Values estimated by a neural network for possibly hypothetical materials (not calculations):

Crystal  Space group  Method  Result
Mn3MoTe2  P4mm  ML-r2SCAN+rVV10  bulk modulus 38.7 GPa
RbAgCrO4  P31c  ML-r2SCAN  electronic part of the relative permittivity (εel) 3.44